Machine-learning estimates for materials that may not exist (not simulated directly):

When Ga2MnNiSi2 (Pmn21) is calculated with ML-r2SCAN+rVV10, the absolute value of the spin polarization at E_F is 0.2 %.